Estimates, from a fitted model

# ML-estimated volume per atom [Å³]; ML-estimated highest optical phonon frequency [cm-1]; ML-estimated formation enthalpy [eV/atom]; ML-estimated elastic modulus [GPa]
TbPdPb: 22, 170, -0.81, 110
GaCu6O8: 12.1, 658, -0.95, 100
RbNa0.5Li0.5Al2As2O9 (Pnma, orthorhombic): 13.9, 1043, -2.40, 90
Ta0.95Se0.05Ni2Sn: 14.6, 212, -0.31, 130
NaBiMo2O8: 13.6, 908, -1.89, 76
melilite-type Nd2Be2GeO7: 11.7, 923, -3.19, 190
MgVMnO4: 11.2, 734, -2.60, 140
Cu3Mn2Ge3O12 (Ia-3d, cubic): 10.6, 795, -1.66, 150
LiTa6Cl19 (Pmma, orthorhombic): 23, 465, -1.49, 35
TiTeP: 19.2, 390, -0.85, 150
Cr2WAg6: 16.4, 228, 0.22, 120
CsAuCl4: 31, 375, -1.09, 13
CoIr4Cl2O6: 13.6, 709, -0.81, 110
Hf3GeO8: 10.8, 772, -3.38, 220
Zn5Te4P2O12: 15.7, 1011, -1.66, 65
PrPd4P2: 16.4, 346, -0.90, 130
NiZn2Si2H2O8: 10.9, 2170, -2.15, 100
Cs4Pb9: 43, 126, -0.27, 16
Nd3Ga5Se12: 25, 274, -1.29, 63
Cu2SiC4I6N2F6: 24, 1707, -0.80, 14
Co2SbTe2: 20, 275, -0.22, 100
P4H4O6NCl: 13.1, 2510, -1.40, 27
Sr2Tl0.95Rb0.05CuO5.24 (P4/mmm, tetragonal): 13.8, 645, -1.82, 110
K2Fe2H8C4I2O13: 13.7, 2995, -1.28, 32
C14H8Cd3N10O6: 11.8, 3052, -0.19, 24
Cr2O: 10.6, 491, -1.09, 230
Eu6Mo3Pb9W4: 25, 219, -0.18, 72
Sr3Ga2H12O12: 9.8, 3281, -1.76, 65
LiCd2: 19.8, 236, -0.20, 50
SrZrSe3: 26, 248, -1.84, 71
BiSCl0.95I0.05: 26, 311, -0.69, 36
Ce3Rh4Ge13: 18.7, 273, -0.65, 130